Compound, Space group, Case, Theory, Remark, Result
cubic BaMoO₃(100) on rhombohedral Th₃N₄(0001), -, -, ML-r2SCAN+rVV10 with HSE06 band edges, this method failed a lab check, n-type barrier height 0.90 eV
TaMnCo2P2, P2, -, ML-r2SCAN meta-GGA, -, formation energy per atom -0.63 eV atom⁻¹
MgGa₂ deposited on c-BN(110), -, -, ML-r2SCAN meta-GGA, -, interfacial energy σ 3.33 J m⁻²
amorphous As29Al23Se48, -, -, ML-r2SCAN with HSE06's shift, a learned potential made the glass; this method failed a lab check, predicted Tauc gap 1.83 eV
Ta₂TeO₆F₂, No. 147, -, ML-r2SCAN+rVV10, -, electron band mass 1.57 m_0
1L BiOCl/Re(0001) interface, -, -, ML-r2SCAN+rVV10 with HSE06 band edges, this method failed a lab check, n-type barrier height -0.35 eV
ZnNi₇Mo₁₆Se₅₆, No. 4, -, ML-r2SCAN+U, -, shear modulus μ 15.9 GPa
MgSc₂Se₄ (112̄2), No. 178, -, ML-r2SCAN meta-GGA, -, VBM depth below vacuum 5.83 eV
Y₃Al₂InAg₆Se₈S₄, No. 82, -, ML-r2SCAN+rVV10, -, hole effective mass 1.25 m_0
MnFe₄C₃, No. 63, -, ML-r2SCAN meta-GGA, -, predicted bandgap energy 0.00 eV
Ba₂LaBiO₆, No. 12, Sn_Bi, ML-r2SCAN with HSE06 band edges, further charges may be stable, acceptor ionization energy (0/-1) 1.05 eV
amorphous 72.3SiO₂·13Li₂O·14.7BaO, -, -, ML-r2SCAN+rVV10, a learned potential made the glass, mass density (ρ) 2.89 g cm⁻³
bcc Li(100) grown on tetragonal TiGa₃(001), -, -, ML-r2SCAN+rVV10, this method failed a lab check, work of separation (WoS) 1.84 J m⁻²
Th₅Sb₃, No. 193, -, ML-r2SCAN meta-GGA, -, ρ(300 K) 44.7 micro-ohm cm
Cu₂Mn₃, No. 164, -, "ML-r2SCAN, quasi-harmonic to first order", -, average linear CTE at 300 K (r2SCAN) 16.3 ppm/°C
V(110)/GeO₂(110) (rutile type), -, -, ML-r2SCAN+rVV10 with HSE06 band edges, -, n-type barrier height 0.45 eV
amorphous As24Sb13Pb29S34, -, -, ML-r2SCAN+D3, a learned potential made the glass, ΔE_form -0.27 eV atom⁻¹
Cu₂ZnO₅ (010), No. 15, -, ML-r2SCAN meta-GGA, -, surface energy γ 0.68 J m⁻²
"MgY deposited on Si(110), with segregated Al", -, -, ML-r2SCAN meta-GGA, -, interfacial energy σ -0.64 J m⁻²
Pb₄MgTi₂WO₁₂ (001), No. 25, from the bulk band edges, ML-r2SCAN meta-GGA, -, VBM depth below vacuum 5.15 eV
amorphous Sc₅Te₅₉Se₃₆, -, -, ML-r2SCAN with HSE06's shift, a learned potential made the glass; this method failed a lab check, predicted Tauc gap 0.67 eV
Sc2CoGe, Cmmm, -, ML-r2SCAN meta-GGA, -, ħω_p 2.78 eV
Cs₃(CO₃)F, No. 167, Cl_O, ML-r2SCAN with HSE06 band edges, further charges may be stable, (+1/0) CTL above the VBM 2.65 eV
amorphous Y70Hf23Ta7 oxide, -, -, ML-r2SCAN+rVV10, a learned potential made the glass, mass density (ρ) 6.46 g cm⁻³
LaPd₃ deposited on α-Ga₂O₃(0001), -, -, ML-r2SCAN meta-GGA, -, interfacial energy σ -0.65 J m⁻²
MgSeO₄ (101), No. 88, from the bulk band edges, ML-r2SCAN meta-GGA, -, VBM depth below vacuum 8.04 eV
C₁₂H₈N₂B₅, No. 15, -, ML-r2SCAN+rVV10, -, hole effective mass 3.9 m_0
Cs₃SbAs₂Se₆O₃, No. 51, -, ML-r2SCAN+rVV10, -, mean κ_lat at 300 K with no phonon–isotope scattering (r2SCAN phonon BTE) 0.37 W/(m·K)
Tl₂In, No. 6, -, ML-r2SCAN meta-GGA, -, ħω_p 6.60 eV
V₃Pd deposited on AlGaAs₂(110), -, -, ML-r2SCAN with HSE06 band edges, this method failed a lab check, n-type barrier height 0.78 eV
FeBr₂, No. 12, -, ML-r2SCAN+U+rVV10, without LO-TO splitting, highest-frequency Γ mode without LO–TO splitting 222 cm-1
La₃AuSiTe₇, No. 173, -, ML-r2SCAN+rVV10, -, formation energy per atom -1.27 eV atom⁻¹